Estimates, from a fitted model

Columns: ML-estimated lattice part of the thermal conductivity [W/(m K)]; ML-estimated volume per atom V₀ [Å³ per atom]; ML-estimated linear thermal expansion coefficient [10⁻⁶/K]
SrBe2Sb2 (strontium beryllium antimonide) = 7.3 23 12
GeBi4Se7 = 0.78 27 16
FeBi2Te [Im-3] = 1.24 27 16
GeScTe3 = 1.79 30 13
Mg3Cd3Hg4Te2Se8 = 0.85 29 4.6
AlGa7Sb8 (aluminum gallium antimonide) = 16.5 29 6.4
Os0.87Ru0.13AsS = 15.0 16.1 6.9
DyOPd = 4.95 15.5 12